Estimated by a model fitted to DFT

crystal	space group	case	functional	complex binding energy, Na_Mo(-1) + Zn_Mo(-1) → Na_Mo–Zn_Mo(-2) [eV]
2H-MoS2	P63/mmc	Na substituting for Mo paired with Zn in place of one Mo atom	ML-estimated HSE06	1